Estimates, from a fitted model

# ML-estimated volume per atom [Å³]; ML-estimated formation enthalpy [eV/atom]; ML-estimated θ_D [K]
AlLiH8N2F6 [#225] = 7.75, -1.83, 500
K3H7Si = 14.44, -0.23, 320
RbZnBO3 [C2/c] = 14.67, -2.29, 300
TaNaO2F = 12.27, -2.84, 390
HoCuTl5O10 = 13.66, -1.28, 260
LuSb3O9 [P21/m] = 12.09, -2.06, 450
NaRh2H9Ge5O12 [#14] = 11.77, -1.30, 340
Cs2MgSi3S8 = 26.9, -1.26, 220
PdS0.04SeTe0.96 = 21.7, -0.29, 210
Na3Ni0.9Al0.1F6 = 12.15, -2.68, 390
Ba2Ag8IrO8 = 16.04, -0.94, 200
AsF11Hf2Tl = 16.36, -3.19, 220
Sm2Tm4Si2Se4O9 = 16.00, -3.19, 320
TlPb0.25Sn0.75I3 = 40.5, -0.59, 110
ZnSrAsHO5 = 11.91, -2.04, 400
Sc6Pb6W2O27 = 12.48, -2.29, 400